# Properties predicted by machine learning for possibly hypothetical materials

tetragonal Nb3B2(110) on cubic Cu3TaS4(110)
functional: ML-r²SCAN+rVV10 with HSE06 band edges
remark: this method failed a lab check
electron barrier: 1.1 eV

trigonal SiTe2(0001) on tetragonal ZnGa2Te4(100)
functional: ML-r²SCAN+rVV10 with HSE06 band edges
remark: this method failed a lab check
electron barrier: 0.7 eV

orthorhombic Ir2Si(010) on pyrochlore Lu2Sn2O7(110)
functional: ML-r²SCAN+rVV10 with HSE06 band edges
remark: this method failed a lab check
electron barrier: 1.3 eV

CrB-type NiB(110) on hexagonal Si3N4(10-10)
functional: ML-r²SCAN+rVV10 with HSE06 band edges
remark: this method failed a lab check
electron barrier: 3.9 eV

δ-NbN(100) on orthorhombic MgB4(101)
functional: ML-r²SCAN+rVV10 with HSE06 band edges
remark: this method failed a lab check
electron barrier: 0.9 eV

I4/m Nb5Se4(100) on Pnma Sb2Se3(100)
functional: ML-r²SCAN+rVV10 with HSE06 band edges
remark: this method failed a lab check
electron barrier: 0.2 eV

L21 Co2FeAl(110) on X1-La2SiO5(10-1)
functional: ML-r²SCAN+rVV10 with HSE06 band edges
remark: this method failed a lab check
electron barrier: 2.7 eV

hexagonal AlB2(10-11) on monoclinic ScAl3N4(010) [wurtzite (11-20)]
functional: ML-r²SCAN+rVV10 with HSE06 band edges
remark: this method failed a lab check
electron barrier: 1.9 eV

tetragonal Hf3Te2(001) on c-BN(110)
functional: ML-r²SCAN+rVV10 with HSE06 band edges
remark: this method failed a lab check
electron barrier: 2.2 eV

cubic TmAu(110) on tetragonal BaHfN2(001)
functional: ML-r²SCAN+rVV10 with HSE06 band edges
remark: this method failed a lab check; 4f levels left out
electron barrier: 0.2 eV

tetragonal Nb5Si3(100) on trigonal Te(10-10)
functional: ML-r²SCAN+rVV10 with HSE06 band edges
remark: this method failed a lab check
electron barrier: 0.4 eV

cubic TiN(100) on rhombohedral MgPSe3(0001)
functional: ML-r²SCAN+rVV10 with HSE06 band edges
remark: this method failed a lab check
electron barrier: 0.5 eV